Approximate values from a learned model:

Ru (0001) on an OsO$_2$ (110) substrate; ML-r2SCAN+rVV10 (remark: this method failed a lab check); separation work 2.76 J m-2
NiAl (110) on a CaWO$_4$ (001) substrate; ML-r2SCAN+rVV10 (remark: this method failed a lab check); separation work 0.51 J m-2
In (101) on a Ta$_2$Si (101) substrate; ML-r2SCAN+rVV10 (remark: this method failed a lab check); separation work 2.46 J m-2
NiAl (110) on a GaPO$_4$ (01−12) substrate; ML-r2SCAN+rVV10 (remark: this method failed a lab check); separation work 0.89 J m-2
Hf (0001) on a HfC (001) substrate; ML-r2SCAN+rVV10 (remark: this method failed a lab check); separation work 3.22 J m-2
CuZn (110) on a ZnAl$_2$O$_4$ (001) substrate; ML-r2SCAN+rVV10 (remark: this method failed a lab check); separation work 0.73 J m-2
Sb (0001) on a LaGaO$_3$ (100) substrate; ML-r2SCAN+rVV10 (remark: this method failed a lab check); separation work 0.42 J m-2
W (110) on a TaC (001) substrate; ML-r2SCAN+rVV10 (remark: this method failed a lab check); separation work 4.01 J m-2